Properties predicted by machine learning

amorphous Ta0.55Ti0.37Zr0.08O2.27 was studied in ML-r²SCAN+rVV10 (remark: a learned potential made the glass), where its mass density (ρ) equals 6.35 g/cm^3.